Formula & Symmetry & Case & Theory & Remark & Result \\
\hline
ZnAl2O4 & Imma & (110) surface, from the bulk band edges & ML-HSE06 & - & IP 7.07 eV \\
TlEuW2O8 & Pbcn & - & ML-r²SCAN & - & effective mass of electrons 16.1 m_e \\
NaMg$_2$AlPAuS$_6$ & Pmn2$_1$ & - & ML-r²SCAN & - & bulk modulus B 42.4 GPa \\
LaInTeS$_2$ & Aem2 & interchange of one In atom and one La atom, charge: 0 & ML-r²SCAN & - & E$_f$ (close antisite pair) 1.98 eV \\
Li$_2$TeH$_{12}$C$_7$O$_{11}$(101) surface & P2/m & from the bulk band edges & ML-r²SCAN+rVV10 & - & IP 6.10 eV \\
Mo/F-terminated diamond (110) stack & - & - & ML-r²SCAN with HSE06 band edges & this method failed a lab check & Schottky barrier Φ$_n$ 0.96 eV \\
GaP (110)/BaNb$_2$O$_6$ (010) heterojunction & - & - & ML-r²SCAN+rVV10 with HSE06 band edges & - & valence band step from BaNb$_2$O$_6$ to GaP 3.33 eV \\
barium ruthenium trioxide & P6$_3$/mmc & neutral vacancy on the Ru sublattice (VRu), Ru-rich & ML-r²SCAN & - & defect formation enthalpy ΔH$_f$ 1.15 eV \\
Co$_3$Rh$_4$Pt & P4/mmm & - & ML-PBEsol & - & ΔE$_f$ 0.04 eV/atom \\
Sr$_2$BiCoO$_6$ & I4/mmm & - & ML-r²SCAN+U & - & valence-band hole effective mass 1.00 m_e \\
Ba4LaO5 & I4 & (112) surface & ML-r²SCAN & - & E$_{vac}$ − E$_F$ 2.43 eV \\
As2Te3 & Pnma & - & ML-r²SCAN & - & static dielectric constant ε$_0$ 101 \\
Ni host with K solute at T = 550 K & - & - & ML-r²SCAN & - & grain-boundary segregation free energy ΔG$_{seg}$ -2.01 eV \\
amorphous In$_{0.42}$Al$_{0.28}$Mg$_{0.18}$Si$_{0.12}$O$_{1.47}$ & - & - & ML-r²SCAN+rVV10 & a learned potential made the glass & mass density 4.77 g cm⁻³ \\
amorphous La$_{0.49}$Y$_{0.3}$Si$_{0.21}$O$_{1.605}$ & - & - & ML-HSE06 & a learned potential made the glass & predicted band gap including tail states 5.20 eV \\
Ba$_2$Ni$_3$AgGa$_4$ & P-4m2 & - & ML-r²SCAN & - & predicted band gap 0.00 eV \\
Pnma CaH2(100) on P-4m2 Si3Ge(112) [diamond structure (110)] & - & - & ML-r²SCAN+rVV10 & this method failed a lab check & W$_{sep}$ 1.67 J/m2 \\
K$_3$NaMgCl$_6$ & R-3c & - & ML-r²SCAN+rVV10 & - & effective mass of electrons 0.43 m_e \\
Cd$_3$Se$_2$I$_2$ & I2$_1$3 & - & ML-r²SCAN+rVV10 & - & effective mass of electrons 0.221 m_e \\
monocalcium dialuminate & Pnma & - & ML-r²SCAN & - & isotropic average of the lattice thermal conductivity tensor at 300 K without isotopic disorder (phonon Boltzmann equation, r2SCAN meta-GGA) 3.5 W/m-K \\
film of Ru$_3$Ta on amorphous Al$_2$O$_3$, with 4.5 interfacial O atoms per nm² & - & - & ML-r²SCAN & a learned potential made the glass; this method failed a lab check & gate electrode EWF 4.78 eV \\
LaMnCoSi$_2$ & P4/nmm & - & ML-PBEsol & - & bulk modulus B 130 GPa \\
Cs$_2$PbCl$_6$ (111)/Ta$_3$N$_5$ (001) heterojunction & - & - & ML-r²SCAN+rVV10 with HSE06 band edges & - & valence band step from Ta$_3$N$_5$ to Cs$_2$PbCl$_6$ -2.00 eV \\
Bi8Se7 & P-3m1 & - & ML-HSE06 & - & predicted band gap 0.00 eV \\